# Output of a DFT surrogate (not calculations)

## MgF2(100) grown on InGaAs2(001) [zincblende (100)]
ML-r²SCAN+rVV10 with HSE06 band edges results
valence band step from InGaAs2 to MgF2: -6.95 eV

## Mg8SiSnTe12 (R3)
ML-r²SCAN+rVV10 results
effective mass of a hole (m*_h): 1.47 m_e

## Cl8 H2 I1 Rb1 (P-1, triclinic)
ML-r²SCAN+rVV10 results
electron band mass: 2.73 m_e

## Mg2Si(111) grown on CdTe(110)
ML-r²SCAN+rVV10 with HSE06 band edges results
valence band step from CdTe to Mg2Si: 0.77 eV

## TbHo2O4Br (P4/mmm)
ML-DFT (r2SCAN) results
static relative permittivity: 14.4

## Na3 Nb1 Te4 (P-43m, cubic), (1 0 0) facet, from the bulk band edges
ML-hybrid DFT (HSE06) results
E_vac − E_VBM: 5.05 eV

## C13H14CdCl2N2 (P2/c, monoclinic)
ML-r²SCAN+rVV10 results
G: 5.7 GPa

## La2 O4 Sr1 (Fd-3m, cubic)
ML-DFT (r2SCAN) results
static relative permittivity: 16.4

## film of Ca3Al on amorphous SiO2
ML-DFT (r2SCAN) results
remark: a learned potential made the glass; this method failed a lab check
effective work function: 2.94 eV

## (B,W)O_x-inserted amorphous SiO2/HfO2 (inserted cations: 50% B, 50% W)
ML-DFT (r2SCAN) results
remark: a learned potential made the glass; this method failed a lab check; the HfO2 is largely crystalline
shift in threshold voltage: -0.211 V

## Al1 Dy7 S5 (Cmcm, orthorhombic), (1 1 0) facet
ML-DFT (r2SCAN) results
work function Φ: 2.92 eV

## Co1 Fe2 Se2 Te1 (Cmmm, orthorhombic)
ML-DFT (r2SCAN) results
enthalpy of formation: -0.25 eV per atom

## GaAs/Zn0.75Mg0.25S0.3125Te0.6875 heterostructure (substrate: Al0.8125Ga0.1875P(001))
ML-HSE06 with spin–orbit coupling results
remark: this method failed a lab check
conduction band step from GaAs to Zn0.75Mg0.25S0.3125Te0.6875: -0.03 eV

## Ti2AlN(0001) deposited on CaMoO4(001)
ML-r²SCAN+rVV10 results
remark: this method failed a lab check
interfacial work of separation: 3.36 J/m²

## Ag1 As1 Ca1 O4 (I-4, tetragonal)
ML-PBEsol+U results
remark: without LO-TO splitting
highest phonon wavenumber at q = 0 (without LO–TO splitting): 798 1/cm

## As2P6H7C19N5F22 (C2/c, monoclinic)
ML-DFT (r2SCAN) results
electronic dielectric permittivity ε_el (r2SCAN meta-GGA): 2.56

## La8Bi7SbS24 (R3m)
ML-r²SCAN and r²SCAN+rVV10 results
ε_inf: 8.6

## C28H22N4O2 (P-1), at 300 K
ML-DFT (r2SCAN) results
isotopically pure lattice thermal conductivity: 1.95 W/m-K

## KNbO3/YLuO3 heterostructure (substrate: Ba0.5Pb0.5SnO3(001))
an ML model of a dielectric-dependent hybrid with spin–orbit coupling results
remark: this method failed a lab check
conduction band step from KNbO3 to YLuO3: 3.63 eV

## LaInO3/La0.5Y0.5Al0.25Sc0.75O3 heterostructure (substrate: LaScO3(001))
an ML model of a dielectric-dependent hybrid with spin–orbit coupling results
remark: this method failed a lab check
conduction band step from LaInO3 to La0.5Y0.5Al0.25Sc0.75O3: 1.19 eV

## C9H12O3S (P21, monoclinic)
ML-r²SCAN+rVV10 results
effective mass of a hole (m*_h): 8.7 m_e

## Nd1 O3 Rh1 (Pnma, orthorhombic), (0 0 1) facet, from the bulk band edges
ML-DFT (r2SCAN) results
remark: 4f levels left out
E_vac − E_VBM: 4.81 eV

## amorphous Si16Ge12S72
an ML model of a learned potential results
dens.: 1.88 g/cc

## Ag(100) deposited on SiO2(001) [I-42d]
ML-r²SCAN+rVV10 results
remark: this method failed a lab check
interfacial work of separation: 1.33 J/m²

## Al3 Ba4 In9 Mg2 Sb16 (P-43m, cubic)
ML-r²SCAN and r²SCAN+rVV10 results
static relative permittivity: 19.3

## Cu(001) on BaO-terminated cubic perovskite-type BaTiO3(001)
ML-r²SCAN+rVV10 results
remark: this method failed a lab check
interfacial work of separation: 0.60 J/m²

## two-layer TiSe5
ML-r²SCAN+rVV10 results
remark: this method failed a lab check
work of adhesion: 0.288 J/m²

## S6 Th2 Ti1 (C2/m, monoclinic)
ML-r²SCAN+rVV10 results
effective mass of a hole (m*_h): 0.75 m_e

## Co2 Ni1 Pd8 (C2/m, monoclinic), (2 0 -1) facet
ML-DFT (r2SCAN) results
specific surface energy: 1.72 J/m²

## two-layer LaSe2S
ML-r²SCAN+rVV10 results
remark: this method failed a lab check
work of adhesion: 0.364 J/m²

## F2 Ga2 O1 Se1 (Pbcn, orthorhombic), T = 300 K
ML-DFT (r2SCAN) results
isotopically pure lattice thermal conductivity: 4.0 W/m-K

## C14H20O6 (P-1)
ML-r²SCAN+rVV10 results
bulk modulus B_0: 13.1 GPa